# ML estimates for possibly hypothetical materials (not first-principles results)

* MgSeTe (Te content 6.25%)/InGaP (In content 75%), coherently strained to (001)-oriented GaAs: ML-HSE06 + spin-orbit coupling (remark: this method failed a lab check) electron barrier from the first layer into the second -0.5 eV